Estimated by a model fitted to DFT

{"compound": "Hf0.5Zr0.5O2 in hafnia's polar orthorhombic form, with Hf and Zr in alternate (001) planes", "system": "nearest-neighbour pair of C at an interstitial site and the La_Zr substitutional defect", "method": "estimated HSE06", "complex binding energy, La_Zr(-1) + C_i(+4) → La_Zr–C_i(+3) [eV]": 1.02}
{"compound": "monoclinic ZrO2", "system": "nearest-neighbour pair of Na substituting for Zr and K at an interstitial site", "method": "ML-predicted HSE06", "binding energy of the 0 complex [eV]": 0.87}
{"compound": "monoclinic HfO2", "system": "Na occupying one Hf site with an extra F atom between lattice sites as its nearest neighbour", "method": "ML-estimated HSE06", "pair binding energy at total charge -4 [eV]": 0.03}
{"compound": "wurtzite ZnO", "system": "Hf_Zn-Se_O complex", "method": "estimated HSE06", "binding energy (positive if they attract) (Hf_Zn(+2) + Se_O(0) → Hf_Zn–Se_O(+2)) [eV]": -0.14}
{"compound": "h-BN", "space_group": "P63/mmc", "system": "Li on B's site next to S on N's site", "method": "estimated HSE06", "binding energy of the neutral pair [eV]": 5.71}
{"compound": "C", "space_group": "Fd-3m", "system": "In on C's site next to interstitial H", "method": "ML-HSE06", "fixed-charge binding energy (q = 0) [eV]": 2.99}
{"compound": "tetragonal SrTiO3", "space_group": "I4/mcm", "system": "Sn substituting for Sr paired with a W_Sr substitution", "method": "ML-HSE06", "binding energy of the complex formed via Sn_Sr(0) + W_Sr(+2) → Sn_Sr–W_Sr(+2) [eV]": 0.32}
{"compound": "alpha-Al2O3", "space_group": "R-3c", "system": "C on O's site next to interstitial O", "method": "ML-estimated HSE06", "binding energy associated with C_O(+1) + O_i(0) → C_O–O_i(+1) [eV]": 3.76}
{"compound": "fluorite CaF2", "system": "nearest-neighbour pair of Na on the Ca sublattice and Zn substituting for Ca", "method": "ML-HSE06", "Fermi-level-dependent binding energy at mid-gap [eV]": 0.2}
{"compound": "cubic In2O3", "system": "complex of barium in place of one indium atom and a carbon interstitial", "method": "surrogate HSE06", "neutral binding energy [eV]": 2.64}
{"compound": "silicon", "system": "S on Si's site next to interstitial Be", "method": "ML-predicted HSE06", "neutral-state association energy [eV]": 1.2}
{"compound": "2H-MoS2", "space_group": "P63/mmc", "system": "B on Mo's site next to P on S's site", "method": "ML-predicted HSE06", "pair binding energy for a Fermi level at mid-gap [eV]": 0.3}
{"compound": "hafnon, HfSiO4", "system": "Sc_Hf-Zr_Hf pair", "method": "ML-predicted HSE06", "fixed-charge binding energy (q = -1) [eV]": -0.02}
{"compound": "4H-SiC", "space_group": "P63mc", "system": "interstitial N atom next to Cl at a site normally held by C", "method": "ML-estimated HSE06", "binding energy (positive if they attract) (Cl_C(+2) + N_i(-1) → Cl_C–N_i(+1)) [eV]": 2.05}
{"compound": "wurtzite AlN", "system": "Se_N-Mn_i complex", "method": "estimated HSE06", "binding energy of the complex formed via Se_N(+1) + Mn_i(+1) → Se_N–Mn_i(+2) [eV]": -0.42}
{"compound": "wurtzite GaN", "system": "Cu substituting for Ga paired with a vacant N site", "method": "ML-HSE06", "energy lowering upon pairing, Cu_Ga(-2) + v_N(+1) → Cu_Ga–v_N(-1) [eV]": 2.01}